Estimates, from a fitted model

For each compound: ML-estimated band gap [eV]; ML-estimated dielectric constant
Ho$_{0.5}$Tm$_{0.5}$Ni$_{0.92}$Sb, 0.16 19.8
Zn$_{0.99}$Cd$_{0.01}$I$_2$, 4.42 6.1
SrBi$_2$S$_4$, 1.20 54
K$_2$Bi$_8$Se$_{11.7}$S$_{1.3}$, 0.53 72
Si$_{0.7}$Ge$_{0.3}$As (No. 12), 1.15 11.8
CuYTeO, 2.16 18.1
MoBa$_4$N$_4$Cl$_2$, 2.49 12.9
Zr$_{0.95}$Mn$_{0.05}$O$_2$, 4.39 24.1
AsPb$_3$Se$_4$Br, 1.28 67
K2ScBi3Te2S5, 0.95 38.4
Se$_5$TlIn$_3$, 1.74 19.0
SnSrSe$_2$, 1.24 31.9
Be$_6$P$_7$, 1.38 13.4
Ba$_9$Sb$_2$Rh$_2$S$_{14}$, 1.48 14.1
CsTaW0.69Mo0.31O6, 3.35 32.3
Li0.23K0.77AsP2, 1.77 10.4
FeGa$_6$SrSeO$_{10}$, 2.60 10.7
Li4SnO3, 3.47 11.0
Pr$_{0.05}$Zn$_{0.95}$MnO$_3$, 1.74 21.2
Ni$_{0.73}$Fe$_{0.27}$O, 2.98 13.3
Co$_2$Nd$_2$Se$_2$O$_3$, 1.42 19.4
Ba$_{1.6}$Cd$_{0.4}$ZnS$_3$ (No. 62), 3.12 12.4
Fe$_2$Ba$_3$P$_4$O$_{16}$, 2.63 10.0
Eu$_{0.85}$Sr$_{0.15}$AlCuS$_3$, 2.34 10.4